Surrogate-model predictions

vanadium aluminum carbide (0001) on a tungsten diphosphide (010) substrate by surrogate r2SCAN+rVV10 -> work of separation 3.85 J/m²
triclinic HZO(001) [baddeleyite (001)] on a Sm$_{2}$O$_{2}$Te(101) substrate by surrogate r2SCAN+rVV10 -> work of separation 1.62 J/m²
Pn-3m Ag2O(110) on Pnma LaLuO3(001) by surrogate r2SCAN+rVV10 -> work of separation 1.49 J/m²
nickel(111) on a BaAu$_{2}$P$_{4}$(001) substrate by surrogate r2SCAN+rVV10 (remark: this method failed a lab check: work of separation) -> work of separation 3 J/m²
Ru$_{5}$Si$_{3}$(010) on a tantalum diboride (0001) substrate by surrogate r2SCAN+rVV10 -> work of separation 5.25 J/m²
platinum(111) on a sodium bromide (110) substrate by surrogate r2SCAN+rVV10 (remark: this method failed a lab check: work of separation) -> work of separation 0.72 J/m²
Fm-3m LaMg3(110) on R-3m CaCN2(01-12) by surrogate r2SCAN+rVV10 (remark: this method failed a lab check: work of separation) -> work of separation 0.75 J/m²
V$_{8}$N(110) on a strontium fluoride (110) substrate by surrogate r2SCAN+rVV10 (remark: this method failed a lab check: work of separation) -> work of separation 1.33 J/m²
I4/mcm Ta2B(211) on I4/mcm Mo5Ge3(110) by surrogate r2SCAN+rVV10 -> work of separation 4.5 J/m²
thorium mononitride (100) on a copper germanium telluride (121) substrate by surrogate r2SCAN+rVV10 -> work of separation 1.58 J/m²
lanthanum chromite (110) on a cubic gallium nitride (111)A substrate by surrogate r2SCAN+rVV10 -> work of separation 2.6 J/m²
trigonal lanthanum oxide (0001) on a CsS(010) substrate by surrogate r2SCAN+rVV10 -> work of separation 0.45 J/m²
sodium(110) on a zinc pyrovanadate (110) substrate by surrogate r2SCAN+rVV10 (remark: this method failed a lab check: work of separation) -> work of separation 1.22 J/m²
gallium(100) on a HfRu(111) substrate by surrogate r2SCAN+rVV10 -> work of separation 3.97 J/m²
dicobalt boride (101) on a zinc metavanadate (001) substrate by surrogate r2SCAN+rVV10 (remark: this method failed a lab check: work of separation) -> work of separation 1.47 J/m²
titanium disilicide (010) [Cmcm] on an antimony trisulfide (100) substrate by surrogate r2SCAN+rVV10 (remark: this method failed a lab check: work of separation) -> work of separation 1.65 J/m²
niobium(100) on a Cu$_{6}$Sn$_{5}$(110) substrate by surrogate r2SCAN+rVV10 -> work of separation 3.46 J/m²
Ru$_{4}$Si$_{3}$(010) on a tin tungstate (010) substrate by surrogate r2SCAN+rVV10 (remark: this method failed a lab check: work of separation) -> work of separation 1.03 J/m²
diiron boride (101) on a HoHg(111) substrate by surrogate r2SCAN+rVV10 -> work of separation 2.93 J/m²
Pm-3m Sc3InN(100) on R-3m Ca2AsI(0001) by surrogate r2SCAN+rVV10 (remark: this method failed a lab check: work of separation) -> work of separation 0.38 J/m²
Pm-3n V3Ge(111) on R-3m Bi(0001) by surrogate r2SCAN+rVV10 -> work of separation 1.98 J/m²
barium selenide (100) on a SmSF(001) substrate by surrogate r2SCAN+rVV10 -> work of separation 0.31 J/m²
c-BN(110) on a rubidium sulfide (110) substrate by surrogate r2SCAN+rVV10 -> work of separation 0.44 J/m²
Sn(100) on YPO4(100) (zircon structure) by surrogate r2SCAN+rVV10 (remark: this method failed a lab check: a work of adhesion's change between two substrates) -> work of separation 0.47 J/m²